Machine-learning estimates, not calculations

ML-HSE06 predicts that a pair made of a Be interstitial defect and a Cu interstitial defect in monoclinic hafnium oxide has a pair binding energy (neutral defects, isolated defects minus complex) of 0.61 eV.